Surrogate-model predictions

| formula | system | method | binding energy of the complex formed via As_O(+3) + Nb_Hf(+1) → As_O–Nb_Hf(+4) [eV] |
|---|---|---|---|
| m-HfO2 | As replacing an O atom next to a Nb_Hf substitution | estimated HSE06 | -0.16 |